ML-r2SCAN with HSE06 band edges gives a vanadium self-interstitial in cobalt vanadium oxide (CoVO<sub>4</sub>) (space group #88) (remark: further charges may be stable) a transition level above valence band (+1/0) of 2.17 eV.

ML-r2SCAN+rVV10 with HSE06 band edges predicts that Cd on S's site in MgCd2S3 (space group Imm2) (remark: further charges may be stable) has a transition level above valence band (+1/0) of 2.08 eV.

ML-HSE predicts that S on Zn's site in Mg3ZnPo2S2 (space group P21/c) (remark: further charges may be stable) has a transition level above valence band (+1/0) of 0.22 eV.

ML-r2SCAN with HSE06 band edges gives Ag vacancy in Ag2MnN4 (space group P21) (remark: further charges may be stable) a transition level above valence band (+1/0) of 0.23 eV.

ML-r2SCAN with HSE06 band edges predicts that Si<sub>Al</sub> in magnesium aluminum tin oxide (MgAl<sub>2</sub>SnO<sub>6</sub>) (space group #1) (remark: further charges may be stable) has a transition level above valence band (+1/0) of 4.88 eV.

ML-r2SCAN with HSE06 band edges predicts that Er on Tb's site in Tb4Zr4Te5S4O5 (space group P1) (remark: further charges may be stable; 4f levels left out) has a transition level above valence band (+1/0) of 0.01 eV.

ML-HSE gives Mg<sub>Cd</sub> in strontium magnesium cadmium arsenide (Sr<sub>7</sub>Mg<sub>4</sub>Cd<sub>13</sub>As<sub>16</sub>) (space group #164) (remark: further charges may be stable) a transition level above valence band (+1/0) of 0.01 eV.

ML-HSE gives Al<sub>Zn</sub> in zinc molybdenum oxide (Zn<sub>3</sub>Mo<sub>2</sub>O<sub>9</sub>) (space group #11) (remark: further charges may be stable) a transition level above valence band (+1/0) of 3.45 eV.